crystal; symmetry; system; method; result
Tl₂BaBe₂F₈; #166; -; ML-r2SCAN+rVV10 shifted to the HSE06 gap; RI at 589 nm (polarization ⊥ c) 1.72
Cs₂W(SO₄)₂; #2; temperature: 300 K; ML-r2SCAN meta-GGA; lattice thermal conductivity of a polycrystal with 100 nm grains 0.65 W/m·K